Surrogate-model predictions

compound; theory; remark; work of separation [J m-2]
Nb5Se4(110)/XeF3(10-1); ML-r²SCAN+rVV10; this method failed a lab check: work of separation; 3
I4/mmm NbPd3(112) on Pm-3m PbTiO3(110); ML-r²SCAN+rVV10; this method failed a lab check: work of separation; 2.4
Pt(001)/WSi-ended W5Si3-structured W5Si3(110); ML-r²SCAN+rVV10; this method has passed no lab check, and failed one on pairs that react; 5.4
CoSn(10-10)/ZrTe(10-10); ML-r²SCAN+rVV10; -; 1.2
MoC(11-20)/Ag(100); ML-r²SCAN+rVV10; -; 2.6
Ta5B6(010)/ZnO(10-10); ML-r²SCAN+rVV10; this method failed a lab check: work of separation; 2
P63/mmc InGaO3(0001) on I41/amd TbPO4(110); ML-r²SCAN+rVV10; -; 0.9
Fm-3m HfC(100) on P21/c MoO2(010); ML-r²SCAN+rVV10; -; 1.3
Ti2O(0001)/ferroelectric orthorhombic HfO2(210); ML-r²SCAN+rVV10; this method failed a lab check: work of separation; 2.6
Co2AlSi2(01-11)/cubic C(111); ML-r²SCAN+rVV10; this method failed a lab check: work of separation; 4.5
AuSn(10-10)/WSi2(001); ML-r²SCAN+rVV10; -; 1.7
ZrRh3(110)/rhombohedral LaAlO3(10-14); ML-r²SCAN+rVV10; this method failed a lab check: work of separation; 2.1
WC(10-10)/Pd(100); ML-r²SCAN+rVV10; -; 4.3
ScSi(111)/Ac(110); ML-r²SCAN+rVV10; -; 1.5
Nb3B2(110)/YF3(010); ML-r²SCAN+rVV10; this method failed a lab check: work of separation; 1.1
Pnma PtGe(011) on Pm-3m Cu3Au(100); ML-r²SCAN+rVV10; -; 2.5